Rough figures, taken from calculations and perturbed at random.

System: zinc diffusing interstitially in alumina (Al2O3) (R-3c, corundum, doubly positive); functional: approximate HSE06 hybrid DFT; migration barrier (in all three dimensions): 2.1 eV.
Our approximate r2SCAN meta-GGA estimate of the migration barrier (in all three dimensions) for gold diffusing interstitially in alumina (Al2O3) (R-3c, corundum, singly positive) is about 1.0 eV.
For nitrogen diffusing interstitially in zirconia (ZrO2) (P21/c, monoclinic, triply positive), approximate HSE06 hybrid DFT gives the migration barrier (within the (1 0 0) plane) as about 0.89 eV.
With the approximate r2SCAN meta-GGA functional, the migration barrier (within the (0 0 1) plane) for migration of the Ti_Y–v_Y pair in yttrium oxyfluoride (YOF) (R-3m, rhombohedral, doubly negative) (remark: In r2SCAN the search met a form with two or more host atoms on other elements' sites, 2.3 eV under the path's top; The lowest form's or the saddle's largest moves, in the smaller cell and then in HSE06, add up to over 0.8 Å, so HSE06's value is less sure) works out to about 3.82 eV.
For reference, the approximate r2SCAN meta-GGA migration barrier (in all three dimensions) for vanadium migration by the vacancy mechanism in Ru (P63/mmc, hcp, on Ru's site, paired with a vacancy of Ru) is about 1.87 eV.
What does approximate HSE06 hybrid DFT give for the migration barrier (in all three dimensions) of copper diffusing interstitially in carbon (C) (Fd-3m, diamond-cubic, singly positive) (remark: The lowest form's or the saddle's largest moves, in the smaller cell and then in HSE06, add up to over 0.8 Å, so HSE06's value is less sure)? about 0.56 eV.
For P migration by the vacancy mechanism in AlAs (F-43m, zinc-blende, on As's site, paired with a vacancy of As, charge -1), the migration barrier (in all three dimensions) at the approximate HSE06 hybrid DFT level of theory is 2.68 eV.
For a system consisting of migration of the Ga_La–v_La pair in lanthanum oxide (La2O3) (P-3m1, hexagonal, triply negative), the approximate r2SCAN meta-GGA migration barrier (within the (0 0 1) plane) is 1.21 eV.
Next is antimony diffusing interstitially in zinc telluride (ZnTe) (F-43m, zinc-blende, singly negative) (remark: The final single points moved r2SCAN's barrier by +0.14 eV, so it depends on the k-points, or on which electronic state a run finds), where approximate r2SCAN meta-GGA puts the migration barrier (in all three dimensions) at about 0.7 eV.
Modelling migration of the Cu_Zn–v_Zn pair in zinc selenide (ZnSe) (F-43m, zinc-blende, triply negative) (remark: The guest and the vacancy have formal charges of one sign, so they may repel, and be kept together only by the definition) with approximate HSE06 hybrid DFT, one finds that the migration barrier (in all three dimensions) is about 1.6 eV.
If approximate r2SCAN meta-GGA is used for magnesium diffusing interstitially in lanthanum aluminate (LaAlO3) (R-3c, rhombohedral, doubly positive) (remark: 2 of the search's elastic bands or relaxations gave no result, which could hide a lower path), the resulting migration barrier (in all three dimensions) is 0.62 eV.
Result for silicon diffusing interstitially in zinc sulfide (ZnS) (F-43m, zinc-blende, net charge 0) (remark: At the highest saddle the closed shell isn't the lowest electronic state), approximate HSE06 hybrid DFT level, migration barrier (in all three dimensions): 0.59 eV.
Estimated migration barrier (along [1 0 1]) for titanium diffusing interstitially in hafnium oxide (HfO2) (P21/c, monoclinic, doubly positive) (remark: If the spin changes on the way, to 2 unpaired electrons, the barrier in r2SCAN could be as low as 2.66 eV; If the spin changes on the way, to 2 unpaired electrons, the barrier in HSE06 could be as low as 2.61 eV) (approximate HSE06 hybrid DFT): 2.6 eV.
Q: What is the approximate r2SCAN meta-GGA migration barrier (within the (0 0 1) plane) for carbon diffusing interstitially in boron nitride (BN) (P63/mmc, hexagonal, net charge 0, unpaired electrons: 2)? A: 0.6 eV.
